formula  space group  case  theory  result
Cs2Ni3S4  P6_3/mmc, no. 194  -  ML-r²SCAN+rVV10  lattice contribution to the thermal conductivity at room temperature (directional average, single isotope per element, r2SCAN + BTE) 3.6 W/(m·K)
Li2Pb3ThTe6  C2/m, no. 12  absolute temperature 300 K  ML-r2SCAN  isotopically pure lattice thermal conductivity 0.59 W/(m·K)
La6V2ZnCu2O16  Cmcm  at 300 K  ML-r2SCAN  isotopically pure lattice thermal conductivity 1.67 W/(m·K)
Fr2HoErS4  P2_1/m, no. 11  absolute temperature 300 K  ML-r2SCAN  isotopically pure lattice thermal conductivity 2.35 W/(m·K)